# Approximate values from a learned model for real and hypothetical materials (not simulated directly)

Crystal, Space group, Functional, Estimated E_g [eV]
C12H8Cl2MnN4, Fdd2, ML-r2SCAN+rVV10, 1.81